Surrogate-model predictions

ML-estimated r2SCAN+rVV10 gives delafossite PtCoO2(0001) covered by orthorhombic Fe3C(010) an ideal work of separation (W_sep) of 6.18 J m-2.